crystal	space group	case	method	remark	result
C₄NiTi₈V₃	I-4m2	-	ML-DFT (r2SCAN)	-	shear modulus 92 GPa
V3Cr3GeSi	Ia-3	(100) surface	ML-DFT (r2SCAN)	-	WF 4.1 eV
ordered Mg₀.₁₂₅Cd₀.₈₇₅Te	F-43m	Te diffusing interstitially, path: the easiest	ML-HSE06 on a learned potential's paths	-	migration barrier Em 0.2 eV
Li₇O₁₃Tc₄	Cm	-	ML-r2SCAN, quasi-harmonic to first order	-	r²SCAN orientation-averaged coefficient of linear thermal expansion at 300 K 13 10⁻⁶/K
glassy Te-P-In (16 at.% P and 11 at.% In, balance Te)	-	-	ML-r2SCAN+rVV10	a learned potential made the glass	formation energy E_f 0.0 eV per atom
6H-SiC(000-1) covered by HfMo₂	-	-	ML-DFT (r2SCAN)	-	interface energy 0.5 J m-2
amorphous In56Sn29Zn15 oxide	-	-	ML-DFT (r2SCAN)	a learned potential made the glass	static relative permittivity 16
KScVI6	C2/c	-	ML-r2SCAN+U+rVV10	-	hole effective mass mp* 10 m_0
BaN₆O₂₄Zr₄ (10-14)	R-3	from the bulk band edges	ML-hybrid DFT (HSE06)	-	ionization energy 8.5 eV
Hf5Ir4	Cmce	(100) surface	ML-DFT (r2SCAN)	-	WF 4.2 eV
AgGaP₂S₆ (001)	C2	-	an ML model of the study of adsorption in HSE06 (starting from r2SCAN+rVV10's structures)	-	energy of adsorption of CO from the Heyd–Scuseria–Ernzerhof (HSE06) functional -0.2 eV
CrGaSb₂ (01-11)	P-3m1	-	ML-RPBE	-	E_ads(H) from RPBE 0.3 eV
BeGe₂MgP₄ (100)	I-4	-	an ML model of the study of adsorption in HSE06+D4 (starting from r2SCAN's structures)	-	S adsorption energy (HSE06+D4) -1.6 eV
CNZr₂	C2/c	neutral V_N center, N-rich conditions	ML-DFT (r2SCAN)	-	ΔEf 3.7 eV
ZnTe(001) covered by NbB₂	-	-	ML-DFT (r2SCAN)	-	interface energy 1.3 J m-2
Y	Fm-3m	isolated Au solute atom	ML-DFT (r2SCAN)	-	E_sol relative to the pure solute element -1.2 eV
AmCePo₆	Amm2	-	ML-r2SCAN+rVV10	-	formation enthalpy -0.8 eV per atom
La24ScIn7O48	Cm	-	ML-DFT (r2SCAN)	-	predicted VBM–CBM gap 3.3 eV
AcNO₂Th	P-3m1	-	ML-DFT (r2SCAN)	without LO-TO splitting	ω_max(Γ) 562 cm^-1
amorphous Al₂O₃ with a Zr₃In overlayer, with 7 interfacial O atoms per nm²	-	-	ML-DFT (r2SCAN)	a learned potential made the glass; this method failed a lab check	gate electrode EWF 3.7 eV
Al₀.₇₅Ga₀.₂₅As₀.₈₁₂₅Sb₀.₁₈₇₅/CdS₀.₃₇₅Se₀.₃₇₅Te₀.₂₅ heterojunction, pseudomorphic on InP(001)	-	-	ML-HSE06 with spin–orbit coupling	this method failed a lab check	valence band offset of Al₀.₇₅Ga₀.₂₅As₀.₈₁₂₅Sb₀.₁₈₇₅ with respect to CdS₀.₃₇₅Se₀.₃₇₅Te₀.₂₅ 0.5 eV
AlAs/Al₀.₁₂₅Ga₀.₈₇₅As₀.₅₆₂₅Sb₀.₄₃₇₅ heterojunction, pseudomorphic on In₀.₁₂₅Al₀.₈₇₅As(001)	-	-	ML-HSE06 with spin–orbit coupling	this method failed a lab check	valence band offset of AlAs with respect to Al₀.₁₂₅Ga₀.₈₇₅As₀.₅₆₂₅Sb₀.₄₃₇₅ -1.0 eV
RbTbSe₂(10-14) (R-3m) on a BaTiO₃(110) (P4mm) substrate	-	-	ML-r2SCAN+rVV10	this method failed a lab check	ideal work of separation 0.9 J m-2
amorphous SiO2/HfO2 with an oxide layer of 75% W and 25% Sr	-	-	ML-DFT (r2SCAN)	a learned potential made the glass; this method failed a lab check; the HfO2 is largely crystalline	threshold voltage shift ΔVth -0.50 V
I-42d CuAlSe2(101) on P-3m1 La2O2S(01-11)	-	-	ML-r2SCAN+rVV10	this method failed a lab check	ideal work of separation 0.7 J m-2
amorphous SiO₂ with a Rh₃Ni overlayer	-	-	ML-DFT (r2SCAN)	a learned potential made the glass	rigid work of separation 0.7 J m-2
glassy Ca₁₉.₂Si₁₆.₉Y₈.₅O₃₄.₉N₂₀.₅	-	-	ML-DFT (r2SCAN)	a learned potential made the glass	static relative permittivity 13
B₉NbReYZr₂	P-6m2	-	ML-DFT (r2SCAN)	-	bulk resistivity at room temperature 14 micro-ohm cm
La(111) on Ta2O5(111) (B-type pentoxide structure)	-	-	ML-r2SCAN+rVV10 with HSE06 band edges	-	n-type Schottky barrier height 0.5 eV
Ag₂Au₅La	Immm	-	ML-DFT (r2SCAN)	-	plasma frequency 4.8 eV
RbCaHgBr5	C2/c	(100) surface	ML-r2SCAN+rVV10	-	surface energy γ 0.2 J m-2
BaLaNiTe₃ (131)	Cmcm	-	ML-r2SCAN+rVV10	-	ionization energy 3.9 eV